Estimates, from a fitted model

ML-estimated energy of formation [eV/atom]
Ni2SiH2O5: -1.8
PrGd3: -0.10
Cs2PdI4: -1.1
SmFO [P4/nmm]: -4.2
Na0.096Li0.024CoO2: -1.1
NaSe2Tl [I-4m2]: -0.66
Y3Ta2: 0.03
Sb8Se9: -0.23